Approximate values from a learned model (not calculations):

Crystal  Space group  Theory  Ionization potential [eV]
(0 1 2) orthorhombic Ba$_2$TlBi$_2$F surface  #19  ML-r²SCAN+rVV10  3.58